Estimated by a model fitted to DFT

ML-r²SCAN+rVV10 run on cubic OsSi(110)/trirutile Bi2MgO6(110) junction finished: work of separation = 5.08 J/m²